Estimated by a model fitted to DFT

hafnon (HfSiO4), Ag on Si's site next to Re on Hf's site
functional: surrogate HSE06
binding energy of the complex formed via Ag_Si(-1) + Re_Hf(+2) → Ag_Si–Re_Hf(+1): 2.12 eV

Ge, Te(Ge) diffusing via V(Ge) in the +1 charge state, diamond-cubic
functional: ML-predicted r2SCAN
kinetic barrier to long-range diffusion: 1.23 eV

α-quartz SiO2 (space group P3221), Sn_Si-Y_Si pair
functional: ML-HSE06
charge-neutral pair binding energy: 0.27 eV

2H-MoS2 (space group P63/mmc), 1NN complex of one Cu atom in an interstitial position with a single As atom replacing Mo
functional: ML-estimated HSE06
pair binding energy for a Fermi level at the valence band's top: 0.48 eV

zinc-blende BAs, Si in interstitial configuration in charge state -1
functional: ML-estimated r2SCAN
migration barrier: 1.3 eV

wurtzite ZnO, magnesium at a zinc site paired with a zirconium atom occupying a zinc site
functional: ML-estimated HSE06
E_B (neutral): 0.02 eV

monoclinic ZrO2, Sr_Zr-K_i pair
functional: surrogate HSE06
energy lowering upon pairing, Sr_Zr(-2) + K_i(+1) → Sr_Zr–K_i(-1): 0.65 eV

bromellite (BeO), Si on the Be sublattice immediately neighbouring interstitial F
functional: ML-predicted HSE06
stabilization energy of the pair in Si_Be(+2) + F_i(0) → Si_Be–F_i(+2): -0.02 eV

polar orthorhombic HfO2, Mg on Hf's site next to S on O's site
functional: estimated HSE06
energy gain upon Mg_Hf(-2) + S_O(0) → Mg_Hf–S_O(-2): 0.57 eV

sapphire (Al2O3), Ca_Al-Sn_Al pair
functional: ML-HSE06
remark: shallow levels aren't counted
ε(+2/+1) referenced to the valence band edge: 0.32 eV

cubic diamond (C), B on C's site next to a vacancy of C
functional: ML-estimated HSE06
remark: shallow levels aren't counted
transition level for 0/-1 relative to the VBM: 1.56 eV

orthorhombic Si2N2O, Cl on N moving with a neighbouring V_N [+3]
functional: ML-estimated r2SCAN
long-range migration barrier: 4.37 eV

wurtzite GaN, interstitial Ru in charge state +1
functional: surrogate r2SCAN
migration barrier: 1.25 eV

diamond cubic Si, Ag_Si-S_Si complex
functional: ML-predicted HSE06
remark: shallow levels aren't counted
transition level above valence band (+1/0): 0.41 eV

SiGe, interstitial C atoms in charge state -1, ordered zinc-blende
functional: ML-HSE06
diffusion barrier: 0.79 eV

ZB InP, nearest-neighbor pair of interstitial Cl and a vacancy on the P site
functional: ML-predicted HSE06
stabilization energy of the pair in v_P(+1) + Cl_i(-1) → v_P–Cl_i(0): 1.64 eV